Rough figures, taken from calculations and perturbed at random

We ran approximate HSE06 on a Ga substitutional on Si adjacent to an O substitutional on C in 4H-SiC (space group P6$_3$mc) and found that its binding energy (positive if they attract) (Ga_Si(-1) + O_C(0) → Ga_Si–O_C(-1)) is 0.31 eV. We ran approximate HSE06 on a Li substitutional on Ga adjacent to a Zr substitutional on Ga in β-Ga$_2$O$_3$ and found that its binding energy (positive if they attract) (Li_Ga(-2) + Zr_Ga(+1) → Li_Ga–Zr_Ga(-1)) is 1.16 eV. When a C substitutional on O adjacent to an O vacancy in c-In$_2$O$_3$ is calculated with approximate HSE06, the binding energy (positive if they attract) (between neutral defects) is 1.34 eV. We ran approximate HSE06 on a Sr substitutional on Hf adjacent to a Ta substitutional on Hf in ferroelectric orthorhombic HfO$_2$ (remark: the host may rearrange around Sr_Hf–Ta_Hf(+1)) and found that its binding energy (positive if they attract) (Sr_Hf(0) + Ta_Hf(+1) → Sr_Hf–Ta_Hf(+1)) is 0.24 eV.